Formula; Symmetry; Theory; Poisson's ratio
Sm3DyHo4; Pmn21; ML-r2SCAN+rVV10; 0.237
orthorhombic CaCo₃Au₂; Cmmm; ML-r2SCAN; 0.318
monoclinic La₃Mg₃Sc₂Te₄Au₅Se₉; P2₁/m; ML-r2SCAN+rVV10; 0.317
orthorhombic Au₃TaSn₂; Cmmm; ML-r2SCAN; 0.396